A machine-learned model estimated all of the following values to approximate the stated functional; they are not calculations or measurements. Some random noise has been added.

Method: ML-predicted HSE06; property: binding energy of the complex (positive = bound) for neutral defects; structure: an As-on-O substitution paired with an interstitial W atom (As_O–W_i) in quartz-type germanium dioxide; value: 3.0 eV.
For the binding energy (positive if they attract) (between neutral defects) for the La–Sb complex (LaIn–SbO) in cubic In2O3, the ML-predicted HSE06 value is about -0.21 eV.
For the antimony–silicon complex (Sb_Ca–Si_F) in CaF2 (Fm-3m, no. 225), the ML-predicted HSE06 Eb (neutral defects, positive = bound) is about 4.1 eV.
In ML-predicted HSE06, the binding energy of the complex (positive means attraction) for neutral pair from neutral constituents associated with N on As's site next to interstitial Al in CuAu-I ordered InGaAs2 (P-4m2, an ordered alloy) is about 1.39 eV.
Applied to the nickel-hydrogen pair (Ni$_{i}$–H$_{Te}$) in cubic CdTe, ML-predicted HSE06 gives the complex binding energy (neutral defects, isolated defects minus complex) as about 1.4 eV.
Modelling the chlorine-scandium pair (Cl_O–Sc_i) in fluorite ceria with ML-predicted HSE06, one finds that the E_b for neutral pair from neutral constituents (isolated defects minus complex) is 0.6 eV.
When an aluminum interstitial defect next to a sulfur monovacancy in 2H-WS2 is treated with ML-predicted HSE06, the binding energy (positive if they attract) (between neutral defects) is 1.8 eV.
According to ML-predicted HSE06, the binding energy (positive if they attract) (between neutral defects) for a hydrogen–hafnium defect pair (H_{i}–Hf_{i}) in cuprite Cu2O equals 1.4 eV.
For a system consisting of an Au interstitial defect next to a Na interstitial defect in cubic CaF₂, the ML-predicted HSE06 complex binding energy (neutral pair from neutral constituents, isolated defects minus complex) is about 4.6 eV.
Next is the phosphorus-cobalt pair (P(Zn)–Co(Zn)) in zinc-blende ZnSe (F-43m, No. 216), where ML-predicted HSE06 puts the binding energy (positive if they attract) (between neutral defects) at about 1.8 eV.
